* La3Y2Cu2Ru [Pbam]: ML-r²SCAN imaginary dielectric function ε2(633 nm) 18.7
* P42/mnm MgF2(110) on P6/mmm HfB2(11-20): ML-r2SCAN+rVV10 shortest interatomic distance across the interface 1.98 Å
* CsHgNpTe3 [Cmcm]: ML-r2SCAN+rVV10 shifted to the HSE06 gap optical anisotropy Δn in the long-wavelength limit 0.38
* Ag6Mo2O7BrF3 [P3m1]: ML-r²SCAN vibrational contribution to the free energy at 50 K 45.5 meV/atom